compound & symmetry & system & functional & remark & result \\
\hline
junction between LaScO₃ and CaSnO₃, coherently strained to (001)-oriented SrTiO₃ & - & - & an ML model of a dielectric-dependent hybrid with spin–orbit coupling & this method failed a lab check & electron barrier from the first layer into the second layer -2.00 eV \\
tetragonal BiOI(001)/cubic CaS(100) heterostructure & - & - & ML-r2SCAN+rVV10 with HSE06 band edges & - & hole barrier from the film into the substrate -1.45 eV \\
MgV2Ni9 & P4/mmm & (112) surface & ML-DFT (r2SCAN) & - & surface formation energy 2.31 J/m2 \\
BaS₂ & I4/mcm, no. 140 & - & ML-DFT (r2SCAN) & without LO-TO splitting & ω_max(Γ) 480 cm-1 \\
amorphous Nb₀.₉Sc₀.₁O₂.₄/GaP interface & - & - & ML-r2SCAN with hybrid band edges & a learned potential made the glass; this method failed a lab check & conduction band offset (insulator relative to the semiconductor) 0.17 eV \\
NiCa₂P & Amm2, no. 38 & - & ML-DFT (r2SCAN) & - & electron-phonon resistivity at 300 K 43.9 μΩ cm \\
Al2Ge2S5 & Pna21 & - & ML-HSE06 with spin-orbit coupling where it matters, over all directions & - & effective mass of electrons 0.68 m0 \\
spinel ZnRh₂O₄(111)/hexagonal NbTe₂(0001) heterostructure & - & - & ML-r2SCAN+rVV10 with HSE06 band edges & - & hole barrier from the film into the substrate -0.92 eV \\
Sn₇Fe & Fm3̄m, no. 225 & - & ML-DFT (r2SCAN) & - & predicted energy band gap 0.00 eV \\
Al₃Rh₂La₂ & C2/m, no. 12 & - & ML-DFT (r2SCAN) & - & bulk modulus B 91 GPa \\
Al2GeTe & R3 & - & ML-r2SCAN+rVV10 & - & effective mass of electrons 0.40 m0 \\
AlInAg₂Te₄ & I4̄, no. 82 & temperature: 300 & ML-DFT (r2SCAN) & - & average lattice thermal conductivity κ_L at room temperature without isotope scattering (Boltzmann transport equation, r2SCAN) 1.59 W m⁻¹ K⁻¹ \\
Ca11Ir7 & Fm-3m & - & ML-DFT (r2SCAN) & - & E_form -0.25 eV per atom \\
Ca₆Bi₈As₄W₅ & P2₁/m, no. 11 & - & an ML model of the bands' velocities (r2SCAN, with PBEsol's spin-orbit correction) & - & plasma energy ħω_p (r2SCAN) 2.46 eV \\
Rh₃Ir₃Co₂Y₄ & P4/mmm, no. 123 & - & ML-DFT (r2SCAN) & - & ħω_p 3.50 eV \\
MgC2WO6 & R3 & - & ML-hybrid DFT (HSE06) & - & predicted energy band gap 2.44 eV \\
Au₂CuMn & P4/mmm, no. 123 & (110) face & ML-DFT (r2SCAN) & - & surface formation energy 1.19 J/m2 \\
orthorhombic OsP₂(010) with a rock-salt ThP(100) overlayer & - & - & ML-r2SCAN+rVV10 with HSE06 band edges & this method failed a lab check & electron injection barrier 0.18 eV \\
Na3As & Fm-3m & - & ML-DFT (r2SCAN) & - & E_form -0.49 eV per atom \\
Hf3Ga3Fe2Pt23 & P4/mmm & - & ML-DFT (r2SCAN) & - & E_form -0.71 eV per atom \\
fluorite ThO₂(111) with a pyrite-type CuS₂(100) overlayer, lattice match 3 & - & - & ML-r2SCAN+rVV10 with HSE06 band edges & this method failed a lab check & electron injection barrier 4.25 eV \\
Al2SbAs & I-42d & interstitial N, in the growth that favours it most & ML-r2SCAN+rVV10 with HSE06 band edges & further charges may be stable & formation energy with the Fermi level at midgap 3.39 eV \\
W2Mn3Si & R-3m & - & ML-DFT (r2SCAN) & - & bulk modulus B 238 GPa \\
Ga & R3̄m, no. 166 & dilute Pd impurity & ML-r2SCAN+rVV10 & - & heat of solution with respect to the pure elemental solute -0.60 eV \\
C₁₂H₉Cl₄NO & P1̄, no. 2 & - & ML-r2SCAN+rVV10, averaged at 300 K & - & average effective mass of holes 8.7 m0 \\
PtVFe₂ & Fm3̄m, no. 225 & - & ML-DFT (r2SCAN) & without LO-TO splitting & ω_max(Γ) 257 cm-1 \\
Zn0.3125Mg0.6875Te/Hg0.375Cd0.625Se0.5625Te0.4375 on CdTe(001) & - & - & ML-HSE06 with spin–orbit coupling & this method failed a lab check & hole barrier from the first layer into the second layer -0.35 eV \\
ScC₃Sn₄ & P4/mmm, no. 123 & - & ML-r2SCAN+rVV10 & - & E_form 0.08 eV per atom \\
Pd₃Sn on 3C-SiC(110) & - & - & ML-DFT (r2SCAN) & - & γ_int 1.72 J/m2 \\
amorphous As₂₁Sb₁₂Te₆₇ & - & - & ML-r2SCAN+rVV10 & a learned potential made the glass & Young's modulus 19.9 GPa \\
amorphous B45Al21Si20P14 oxide & - & - & ML-r2SCAN+rVV10 & a learned potential made the glass & formation energy -2.72 eV per atom \\
TaSe₂Cl₆ & P1̄, no. 2 & - & ML-HSE06 with spin-orbit coupling & - & predicted energy band gap 1.91 eV \\